Surrogate-model predictions

Within surrogate hybrid DFT (HSE06), Hf-site Cd paired with Hf-site Y (Cd_Hf–Y_Hf) in o-HfO2 [Pca21] is found to have a binding energy of the complex for (Cd_Hf-Y_Hf)′ from Cd_Hf^{×} + Y_Hf′ (positive means attraction) of 0.44 eV.
Within surrogate hybrid DFT (HSE06), Hf-site Si paired with interstitial O (Si_Hf–O_i) in monoclinic hafnium zirconium oxide (HfZrO4) [Pc] (ordered alloy) is found to have a binding energy of the complex for (Si_Hf-O_i)′′ from Si_Hf^{×} + O_i′′ (positive means attraction) of 0.92 eV.